Output of a DFT surrogate for real and hypothetical materials (not calculations)

[ML-r2SCAN+rVV10 with HSE06 band edges] tetragonal GeO2(100) with a cubic TmMg(110) overlayer, fit 2 (remark: this method failed a lab check; 4f levels left out): ΦBn = -0.3 eV
[ML-r2SCAN meta-GGA] Ta2CrH2 (No. 71): estimated band gap Eg = 0.0 eV
[ML-r2SCAN meta-GGA] TiZrB (Imma), (110) surface: surface energy σ = 2.1 J/m^2
[ML-r2SCAN with HSE06's shift] Al0.55B0.31Si0.14O1.57 glass (remark: a learned potential made the glass; this method failed a lab check): estimated band gap energy by the Tauc method = 6.5 eV